GdTlO4 in C2/c | ML-HSE06 | electronic permittivity: 4.9
DyWN3 in Pna2_1 | ML-r²SCANh | electronic permittivity: 10
BaNb2O6 in Pmma | ML-r2SCAN | electronic permittivity by r2SCAN: 5.2
Na6MgMn3V4O18 in P-1 | ML-PBEsol | electronic permittivity: 4.7